Rough figures, taken from calculations and perturbed at random

ferroelectric orthorhombic HfO2, complex of Hf-site Mg and the O vacancy | approximate HSE06 hybrid DFT | binding energy (positive if they attract) (Mg_Hf(-2) + v_O(-2) → Mg_Hf–v_O(-4)): -0.52 eV
AlN (space group P63mc), Cl migration by the interstitial mechanism, wurtzite, charge +1 | approximate r2SCAN meta-GGA | migration barrier (in all three dimensions): 1.22 eV